According to ML-r2SCAN, CaCdS₂ (space group Pna2₁) (temp. 300 K) has an isotope-pure lattice thermal conductivity (LTC) of 2.6 W/m·K.

At the ML-r2SCAN level, SrZn₂P₂ (space group P-3m1) (temperature: 300) shows a mean κ_lat at 300 K with no phonon–isotope scattering (r2SCAN phonon BTE) of 7 W/m·K.

At the ML-r2SCAN level, Be₃Nb₆Ga₂O₁₃ (space group Pbcm) (temp. 300 K) shows an isotope-pure lattice thermal conductivity (LTC) of 11 W/m·K.

According to ML-r2SCAN, Hf₂TiO₃N₂ (space group Cmc2₁) (temp. 300 K) has an isotope-pure lattice thermal conductivity (LTC) of 9 W/m·K.

At the ML-r2SCAN+rVV10 level, MgZnTeSe (space group R3m) shows a mean κ_lat at 300 K with no phonon–isotope scattering (r2SCAN phonon BTE) of 16 W/m·K.

According to ML-r2SCAN+rVV10, Am4Ti3PbI6O8 (space group P63mc) (at 300 K) has an isotope-pure lattice thermal conductivity (LTC) of 1.2 W/m·K.

At the ML-r2SCAN level, Gd2MoO6 (space group I41/acd) (at 300 K) shows an isotope-pure lattice thermal conductivity (LTC) of 2.6 W/m·K.

At the ML-r2SCAN+U level, La₃CeO₄Cl₄ (space group Pmm2) (temp. 300 K) shows an isotope-pure lattice thermal conductivity (LTC) of 3.2 W/m·K.